OK so Sr2CuSiGe2O9 has an ML-estimated dielectric constant of 6.1.
material=Sc0.09In0.91N, property=ML-estimated static dielectric constant, value=14.8